{"compound": "triclinic Cu2ZnGeTeSe3", "space_group": "P1, triclinic", "method": "ML-HSE06+D3", "predicted electronic band gap [eV]": 0.97}
{"compound": "BiIn3Te6", "space_group": "R3m", "method": "ML-DFT-HSE06", "predicted electronic band gap [eV]": 0.36}
{"compound": "monoclinic C13H10Br2N2O", "space_group": "C2/c, monoclinic", "method": "ML-DFT-HSE06", "predicted electronic band gap [eV]": 3.89}
{"compound": "triclinic C19H15NO2", "space_group": "P-1, triclinic", "method": "ML-DFT-HSE06", "predicted electronic band gap [eV]": 3.26}
{"compound": "trigonal Al4TeO6", "space_group": "P-3m1, trigonal", "method": "ML-DFT-HSE06", "predicted electronic band gap [eV]": 0.09}
{"compound": "monoclinic SrLiBiTe3", "space_group": "P2_1/m, monoclinic", "method": "ML-DFT-HSE06", "predicted electronic band gap [eV]": 1.83}
{"compound": "tetragonal LiBa4SbTe3", "space_group": "P4/mbm, tetragonal", "method": "ML-DFT-HSE06", "predicted electronic band gap [eV]": 1.34}
{"compound": "hexagonal Hf3Zr3MnBi2", "space_group": "P-62m, hexagonal", "method": "ML-DFT-HSE06", "predicted electronic band gap [eV]": 0.00}
{"compound": "orthorhombic InSnPbF10", "space_group": "Cmce, orthorhombic", "method": "ML-DFT-HSE06", "predicted electronic band gap [eV]": 2.70}
{"compound": "tetragonal HfZrNb4N8", "space_group": "I4/mmm, tetragonal", "method": "ML-DFT-HSE06", "predicted electronic band gap [eV]": 0.00}
{"compound": "triclinic Sb3AsO6", "space_group": "P-1, triclinic", "method": "ML-HSE06+D3", "predicted electronic band gap [eV]": 3.77}
{"compound": "orthorhombic Fr2PdP2", "space_group": "Cmcm, orthorhombic", "method": "ML-DFT-HSE06", "predicted electronic band gap [eV]": 1.66}
{"compound": "rhombohedral BaAl2Sb2", "space_group": "R-3m, rhombohedral", "method": "ML-DFT-HSE06", "predicted electronic band gap [eV]": 0.05}
{"compound": "orthorhombic Na2RuRh5O12", "space_group": "Cmmm, orthorhombic", "method": "ML-DFT-HSE06", "predicted electronic band gap [eV]": 0.00}
{"compound": "In3SbTe3", "space_group": "Cm", "method": "ML-DFT-HSE06", "predicted electronic band gap [eV]": 0.71}
{"compound": "Cs2SrTa2V2O12", "space_group": "P21/m", "method": "ML-DFT-HSE06", "predicted electronic band gap [eV]": 4.18}
{"compound": "trigonal Ni(BrO4)2·6H2O", "space_group": "P-3m1, trigonal", "method": "ML-DFT-HSE06", "predicted electronic band gap [eV]": 4.91}
{"compound": "Na4MoSe5", "space_group": "P-1", "method": "ML-DFT-HSE06", "predicted electronic band gap [eV]": 0.81}
{"compound": "monoclinic C13H15BrO4S", "space_group": "P2_1, monoclinic", "method": "ML-DFT-HSE06", "predicted electronic band gap [eV]": 4.86}
{"compound": "monoclinic SrAgVO4", "space_group": "P2_1/m, monoclinic", "method": "ML-DFT-HSE06", "predicted electronic band gap [eV]": 4.15}
{"compound": "monoclinic V2Mn2Ga", "space_group": "Pm, monoclinic", "method": "ML-DFT-HSE06", "predicted electronic band gap [eV]": 0.00}
{"compound": "rhombohedral LaBi2Te4Cl", "space_group": "R3m, rhombohedral", "method": "ML-DFT-HSE06", "predicted electronic band gap [eV]": 1.30}
{"compound": "KNiIO6", "space_group": "P312", "method": "ML-DFT-HSE06", "predicted electronic band gap [eV]": 3.31}
{"compound": "orthorhombic HfMg4Al4Ir4Pt3", "space_group": "Pna2_1, orthorhombic", "method": "ML-DFT-HSE06", "predicted electronic band gap [eV]": 0.00}